ML estimates for real and hypothetical materials (not first-principles results).

ML-r2SCAN meta-GGA predicts that glassy Al23.7Si17.1O37.9N21.3 (remark: a learned potential made the glass) has a predicted electronic gap counting tail states of 3.36 eV.
an ML model of a dielectric-dependent hybrid+SOC predicts that the YScO3/KTa0.5Nb0.5O3 heterojunction (substrate: YScO3(001)) (remark: this method failed a lab check) has a ΔEc (second layer relative to the first layer) of -3.35 eV.
ML-HSE06+SOC predicts that the Si/Cd0.1875Mg0.8125S heterojunction (substrate: InP(001)) (remark: this method failed a lab check) has a ΔEv (first layer relative to the second layer) of 1.99 eV.
ML-r²SCAN+D3 predicts that amorphous S58Sb23Ga10Se9 (remark: a learned potential made the glass) has a predicted E_gap (excl. tail states) of 1.42 eV.
ML-r2SCAN meta-GGA predicts that the (111) triclinic Lu2ZnO4 surface (P1) has a surface formation energy of 1.11 J/m^2.
ML-r2SCAN meta-GGA gives orthorhombic Sc14HfV (Amm2) a plasma energy ħω_p of 1.51 eV.
ML-HSE06 hybrid DFT predicts that amorphous Mg57Si43 oxynitride with 5% N (remark: a learned potential made the glass) has a predicted electronic gap counting tail states of 4.75 eV.
ML-r²SCAN+rVV10 predicts that cubic PtSn2(110) on orthorhombic Na2S5(110) (remark: this method failed a lab check) has an ideal work of separation of 0.43 J/m^2.
ML-r2SCAN meta-GGA predicts that monoclinic Cu2VO3(PO4) (Cm) has an electron band mass of 8.4 mₑ.
ML-r2SCAN meta-GGA gives hexagonal Y5MnAg2Rh4 (P6/mmm) a plasma energy ħω_p of 2.96 eV.
ML-r2SCAN meta-GGA gives the (10-12) surface of MoIr3 (P63/mmc) a NH3 adsorption energy using the regularized-restored SCAN (r²SCAN) functional of -1.32 eV.
ML-r2SCAN meta-GGA gives tetragonal Sc3GeN (P4/mbm) (remark: without LO-TO splitting) a highest Γ-point phonon frequency of 517 cm^-1.
ML-r2SCAN meta-GGA gives monoclinic Si41C39 (Cm) a mh of 0.85 mₑ.
ML-r²SCAN+rVV10 predicts that rhombohedral Cr2O3(0001) on hexagonal Ru(0001) (remark: this method failed a lab check) has an ideal work of separation of 2.31 J/m^2.
ML-r²SCAN+rVV10 gives amorphous Fe70Pb30 oxide (remark: a learned potential made the glass) a density of 6.49 g/cc.
ML-r2SCAN meta-GGA predicts that orthorhombic Sr2ZrFeIO9 (P21212) has an εs of 15.1.
ML-r²SCAN+rVV10 gives ML SnO contacted by Au(110) a Wad (unrelaxed) of 1.25 J/m^2.
ML-HSE06 hybrid DFT predicts that monoclinic Gd3CrMo2Cl3O12 (C2/m) has a predicted Eg of 2.84 eV.
ML-r2SCAN meta-GGA gives hexagonal CeNi2Si2 (P6/mmm) a ΔHf of -0.77 eV per atom.
ML-r²SCAN+rVV10 predicts that orthorhombic Tl2SeTe2 (Cmc21) has an electron band mass of 0.266 mₑ.
ML-r2SCAN meta-GGA gives monoclinic MgSc2Si2O8 (P21/c) a shear modulus μ of 65 GPa.
ML-DD-RSH-CAM predicts that the V(P) defect in tetragonal Sr4P2O (I4/mmm) (remark: further charges may be stable) has a charge-state transition level (0/1+) referenced to the VBM of 2.21 eV.
ML-r²SCAN+rVV10 predicts that Th4SnAs3 (Pm-3m) has a bulk modulus K of 101 GPa.
ML-vdW-DF3-opt2 predicts that trigonal Sn4TeS3 (P3m1) has a predicted Eg of 0.10 eV.
ML-HSE06 hybrid DFT gives the (001) orthorhombic Er2HfSeS4 surface (Pnma) (from the bulk band edges) (remark: 4f levels left out) an ionization potential of 6.53 eV.
ML-r²SCAN+rVV10 predicts that orthorhombic Sr3O2(SO4) (Ccce) has a mh of 1.80 mₑ.
ML-HSE06 hybrid DFT gives N on O's site in AlVO4 (I-4) (remark: further charges may be stable) a charge-state transition level (1-/0) referenced to the VBM of 3.00 eV.
ML-r²SCAN+rVV10 predicts that amorphous Te35Ge29As23S13 (remark: a learned potential made the glass) has a formation energy E_f of 0.02 eV per atom.
ML-r²SCAN+U+rVV10 predicts that Cs3SrCa2Mn3Br15 (C2) has a predicted Eg of 4.19 eV.
ML-r²SCAN with HSE06 band edges predicts that ScNi2Ga on ZnO(000-1) (remark: this method failed a lab check) has a Schottky barrier height for electrons of -0.07 eV.
ML-r²SCAN with HSE06's shift gives amorphous Y58Bi33Si9 oxide (remark: a learned potential made the glass; this method failed a lab check) a predicted band gap energy by the Tauc method of 3.65 eV.
ML-RPBE predicts that the (100) surface of MnNi8 (I4/mmm) has a H adsorption energy (RPBE) of -0.47 eV.